Surrogate-model predictions

Q: What does estimated r2SCAN give for Ti-site Ni with an adjacent Ti vacancy in charge state -2 in TiO2 (anatase)?
A: The migration barrier is 2.34 eV.

Q: What does ML-r2SCAN give for Ba on Ca moving with a neighbouring V_Ca [-2] in CaF2 [Fm-3m] (fluorite-type)?
A: The migration barrier is 2.71 eV.